ML-r2SCAN meta-GGA predicts that CaSb6O4(PO4)4 (P-1) has an E_CB2 − E_CB1 of 0.1 eV.